Estimates for ideal, clean interfaces

With ML-r2SCAN+rVV10, we obtain for NbO(100) deposited on BaMoO3(111) a work of separation of 2.68 J/m². Calculations on Pt(001) on top of WSi2(101) with ML-r2SCAN+rVV10 (remark: this method has passed no lab check, and failed one on pairs that react) yield a work of separation of 4.76 J/m². Calculations on Ir(111) deposited on MgCN2(11-20) with ML-r2SCAN+rVV10 (remark: this method failed a lab check: work of separation) yield a work of separation of 1.21 J/m². With ML-r2SCAN+rVV10, we obtain for Ta2C(01-11) deposited on Ru(10-11) a work of separation of 5.07 J/m². Calculations on P63/mmc Ti(0001) on R-3m RbLuSe2(10-14) with ML-r2SCAN+rVV10 (remark: this method failed a lab check: work of separation) yield a work of separation of 1.29 J/m². Calculations on Pm-3m Sr3SnO(100) on Cmcm BaPd(010) with ML-r2SCAN+rVV10 yield a work of separation of 0.86 J/m². With ML-r2SCAN+rVV10, we obtain for Ra(100) deposited on BaSnO3(100) (remark: this method failed a lab check: work of separation) a work of separation of 1.91 J/m². Calculations on R-3m LiCoO2(0001) on Ibam SiSe2(100) with ML-r2SCAN+rVV10 yield a work of separation of 0.24 J/m². Calculations on NbB2(10-11) deposited on YGa2(11-20) with ML-r2SCAN+rVV10 yield a work of separation of 2.41 J/m². Calculations on NbGa3(101) deposited on Ti(0001) with ML-r2SCAN+rVV10 yield a work of separation of 4 J/m². With ML-r2SCAN+rVV10, we obtain for TaTe4(110) deposited on Ca3SiO(100) (remark: this method failed a lab check: work of separation) a work of separation of 1.46 J/m². Calculations on Fm-3m ZrN(100) on Fddd RuGa2(111) with ML-r2SCAN+rVV10 (remark: this method failed a lab check: work of separation) yield a work of separation of 1.79 J/m². Calculations on Bi2Ru2O7(100) deposited on Mo5Ge3(100) with ML-r2SCAN+rVV10 yield a work of separation of 2.72 J/m². Calculations on Sn(100) deposited on LiBr(100) with ML-r2SCAN+rVV10 (remark: this method failed a lab check: work of separation) yield a work of separation of 0.29 J/m². Calculations on Mg(0001) on top of Al-terminated V2AlC(0001) with ML-r2SCAN+rVV10 (remark: this method has passed no lab check, and failed one on pairs that react) yield a work of separation of 1.68 J/m². Calculations on I4/mcm Co2B(101) on P21/m TaS3(10-1) with ML-r2SCAN+rVV10 yield a work of separation of 1.49 J/m². With ML-r2SCAN+rVV10, we obtain for HoTl(110) deposited on CaTiO3(010) (remark: this method failed a lab check: work of separation) a work of separation of 2.31 J/m². Calculations on R-3m Cs2O(10-14) on Fm-3m K2SiF6(110) with ML-r2SCAN+rVV10 yield a work of separation of 0.38 J/m². Calculations on CuAu(101) on top of Ta-terminated TaB2(0001) with ML-r2SCAN+rVV10 (remark: this method has passed no lab check, and failed one on pairs that react) yield a work of separation of 3.99 J/m². Calculations on MnPt(001) deposited on Nb4AlC3(0001) with ML-r2SCAN+rVV10 yield a work of separation of 4.41 J/m². Calculations on LiGa(111) deposited on cubic La(111) with ML-r2SCAN+rVV10 yield a work of separation of 1.47 J/m². Calculations on ErMg(111) deposited on CaTe(100) with ML-r2SCAN+rVV10 (remark: this method failed a lab check: work of separation) yield a work of separation of 0.99 J/m². With ML-r2SCAN+rVV10, we obtain for P-3m1 HfTe2(0001) on Im-3m Mo(111) a work of separation of 1.56 J/m². Calculations on AcH2(111) deposited on KAuO2(001) with ML-r2SCAN+rVV10 (remark: this method failed a lab check: work of separation) yield a work of separation of 0.1 J/m². Calculations on TbZn(111) deposited on Ti3InN(111) with ML-r2SCAN+rVV10 yield a work of separation of 2.9 J/m². Calculations on Rh(001) on YTaO4(−111) (M′-fergusonite structure) with ML-r2SCAN+rVV10 (remark: this method failed a lab check: a work of adhesion's change between two substrates) yield a work of separation of 1.39 J/m². Calculations on Pm-3m NdCd(110) on Pnnm NiSb2(010) with ML-r2SCAN+rVV10 yield a work of separation of 2.22 J/m². Calculations on CoPt(100) deposited on PdSe2(001) with ML-r2SCAN+rVV10 (remark: this method failed a lab check: work of separation) yield a work of separation of 1.93 J/m². With ML-r2SCAN+rVV10, we obtain for hexagonal GaN(10-10) deposited on KF(100) a work of separation of 0.59 J/m². Calculations on Fe(110) deposited on Ba2ZnN2(101) with ML-r2SCAN+rVV10 (remark: this method failed a lab check: work of separation) yield a work of separation of 0.72 J/m². With ML-r2SCAN+rVV10, we obtain for Y3Ge5(001) deposited on ZnCl2(010) (remark: this method failed a lab check: work of separation) a work of separation of 0.67 J/m². With ML-r2SCAN+rVV10, we obtain for V6Si5(110) deposited on Mo2B(101) a work of separation of 4.89 J/m².